Q: What does ML-r2SCAN+rVV10 give for orthorhombic Cu2ZnSiS4(010) with a hexagonal Zr(10-11) overlayer, lattice match 2?
A: The interfacial dipole shift is -0.71 eV.

Q: What does ML-r2SCAN+rVV10 give for cubic HfO2(110) with an orthorhombic TiSi(001) overlayer, lattice match 2?
A: The interfacial dipole shift is 1.34 eV.

Task: estimate the ML-r2SCAN+rVV10 result for tetragonal ZrO2(101) with a cubic GaP(110) overlayer.
Answer: interfacial dipole shift 0.68 eV

Q: What does ML-r2SCAN+rVV10 give for cubic TiCoSb(100) with a cubic Cu3TaSe4(110) overlayer?
A: The interfacial dipole shift is 0.16 eV.